formula  space group  functional  mean sound velocity v_m [km/s]
Ca2AsS  P4/mmm, No. 123  ML-r2SCAN+rVV10  3.6
AgGd2KS4  Cmcm, No. 63  ML-r2SCAN  2.6
barium indium tantalate  Fm-3m, No. 225  ML-r2SCAN  3.8
CaAsF7  P2_1/c, No. 14  ML-r2SCAN+rVV10  2.7
SrTe2  C2/c, No. 15  ML-r2SCAN+rVV10  1.9
Zn2AuIrCa  P4/nmm, No. 129  ML-r2SCAN  1.7
Ba2LaS3  P-3m1, No. 164  ML-r2SCAN  2.9
NaCr3GaAuSe5  P21/c  ML-r2SCAN  2.3
Bi7Rb3  Immm, No. 71  ML-r2SCAN  1.16
Pt2Sn25Ca3  P4/m, No. 83  ML-r2SCAN  1.8
AlZnZr4C2  P-6m2, No. 187  ML-r2SCAN  3.9
PtAl12  Im-3  ML-r2SCAN  3.6